Estimated by a model fitted to DFT

cubic GaSb (space group F-43m), vacancy-mediated Zr diffusion on the Ga sublattice, zinc-blende, singly positive | ML-estimated HSE06 hybrid DFT | migration barrier 1.96 eV
YF3 (space group Pnma), W migration by the interstitial mechanism, orthorhombic, charge +6 | ML-predicted r2SCAN meta-GGA | migration barrier 2.47 eV